Ac(OH)Br2 (P21/m) | ML-r²SCAN+rVV10 | electron effective mass 0.4 m_0
cesium neptunium cerium oxide Cs2NpCe3O12 (R-3m) | ML-r²SCAN | electron effective mass 30 m_0
thallium bismuth telluride Tl9BiTe6 (P-1) | ML-r²SCAN+rVV10 | electron effective mass 0.25 m_0
BaMnPoO6 (P312) | ML-r²SCAN | electron effective mass 1.2 m_0
MgBeGeO4 (Pnma) | ML-r²SCAN | electron effective mass 0.4 m_0
Cs3Ta8MnCu4O26 (P63) | ML-r²SCAN+U | electron effective mass 4 m_0
calcium tungsten molybdenum sulfide CaWMo2S4 (Cc) | ML-r²SCAN+rVV10 | electron effective mass 1.2 m_0
cesium cadmium uranium fluoride CsCdUF6 (P312) | ML-r²SCAN+U | electron effective mass 0.6 m_0